Estimates for ideal, clean interfaces

We ran surrogate r2SCAN+rVV10 on the Sr (111)/CuAl2-structured Ta2Si (112) interface (remark: this method has passed no lab check, and failed one on pairs that react) and found that its work of separation is 1.91 J/m². When P-62m Pd2Si(10-10) on Pm-3m Ni3Si(110) is calculated with surrogate r2SCAN+rVV10, the work of separation is 4.15 J/m². When Fd-3m ZrW2(100) on Fm-3m CeO2(110) is calculated with surrogate r2SCAN+rVV10 (remark: this method failed a lab check: work of separation), the work of separation is 2.81 J/m². When an YbSi2 (10-11) (P6/mmm)/GdScO3 (100) (Pnma) junction is calculated with surrogate r2SCAN+rVV10 (remark: this method failed a lab check: work of separation), the work of separation is 1.26 J/m². We ran surrogate r2SCAN+rVV10 on a PdTe (0001) (P6_3/mmc)/Nb4N5 (100) (I4/m) junction and found that its work of separation is 1.9 J/m². We ran surrogate r2SCAN+rVV10 on a Ni3N (10-11) (P6_322)/Sn (101) (I4_1/amd) junction and found that its work of separation is 3.32 J/m². When a MoSe2 (0001) (P6_3/mmc)/Pd3P2S8 (0001) (P-3m1) junction is calculated with surrogate r2SCAN+rVV10, the work of separation is 0.13 J/m². When Pm-3m YbIn(100) on I-43d Y2C3(100) is calculated with surrogate r2SCAN+rVV10, the work of separation is 2.35 J/m². When Im-3m Mo(110) on Fd-3m LiGa(100) is calculated with surrogate r2SCAN+rVV10, the work of separation is 2.88 J/m². When the Cu (001)/SiC (10−10) (4H type) interface is calculated with surrogate r2SCAN+rVV10 (remark: this method failed its lab check), the work of separation is 2.93 J/m². When a Zr2Ni (110) (I4/mcm)/YAg (110) (Pm-3m) junction is calculated with surrogate r2SCAN+rVV10, the work of separation is 2.52 J/m². When a Cu2SiS3 (010) (Cc)/RbLuSe2 (10-14) (R-3m) junction is calculated with surrogate r2SCAN+rVV10, the work of separation is 0.54 J/m².